A fitted model's guesses for known or invented materials:

When a film of FeGe on AlGaSb2(001) is calculated with ML-DFT-r2SCAN, the interface energy is 1.4 J/m2.